Estimates, from a fitted model

What's the ML-estimated volume per atom of Cd$_{14}$Ge$_{2}$P$_{6}$O$_{27}$? It's 13.84 Å³/atom.

What's the ML-estimated thermal conductivity of KAgS? It's 0.0188 W/(cm K).

What's the ML-estimated fundamental gap of Nb6PSb3O25? It's 3.71 eV.

What's the ML-estimated highest phonon frequency ω_max of Sr$_{2}$AgGe$_{3}$? It's 230 cm⁻¹.